Estimates, from a fitted model

For each compound: ML-estimated highest Γ-point phonon frequency [cm-1]; ML-estimated thermal conductivity [W/(m K)]; ML-estimated bulk modulus [GPa]
Sr$_{2}$Fe$_{0.46}$Ni$_{0.54}$TeO$_{6}$, 758 2.66 143
As3CCl7N4, 1523 1.20 9.9
RbKPtN$_{2}$, 956 2.38 34.0
RbNa2F3, 275 3.22 39.3
CsNaC$_{2}$, 1961 1.77 19.0
NbPO4, 1132 3.63 60
CeRh$_{4}$O$_{12}$, 748 5.3 139
Na2CoH6C4N4O3 (P-1), 2930 1.80 21.4
SnHf$_{2}$Rh, 201 11.0 147
ZrZnO$_{3}$, 687 4.60 176
K5Sb3, 178 0.87 16.1
InSb4S7, 331 0.97 31.2
VFeWO$_{7}$ (P-1), 1014 2.48 80
Na$_{2}$Ba(CO$_{3}$)$_{2}$, 1418 1.44 44.7
Ba$_{4}$NaMo$_{2}$N$_{7}$, 953 2.07 67
CsNi$_{2}$AuC$_{2}$, 1331 7.1 50
Li$_{3}$VS$_{4}$, 516 3.16 23.3
V$_{4}$SiS$_{8}$, 526 2.15 85
PrTaO$_{4}$ (P2$_{1}$/c), 827 2.38 157
Y$_{2}$Lu$_{2}$S$_{7}$, 352 1.76 77
Nb$_{4}$SnTe$_{4}$, 253 1.27 56
K$_{2}$CdGeS$_{4}$, 399 1.15 25.2
C$_{16}$H$_{8}$I$_{2}$Ag$_{2}$O$_{2}$, 3410 2.00 12.7
LiTi$_{2}$O$_{5}$, 858 4.40 126
Rb2Si4O9, 1131 2.72 85
CsBrF4, 547 0.57 12.5
K$_{2.8}$Cs$_{0.2}$Sb$_{2}$I$_{9}$, 175 0.306 12.3
Fe$_{0.95}$SiNi$_{1.05}$O$_{4}$, 958 3.43 149
Co$_{3}$Sn$_{2}$Se$_{2}$, 301 1.88 97
Tl$_{2}$Se$_{2}$O, 546 0.63 21.6
SbAsO, 499 2.55 43.3
Ca$_{3}$Tb$_{5}$AgS$_{11}$, 344 1.26 72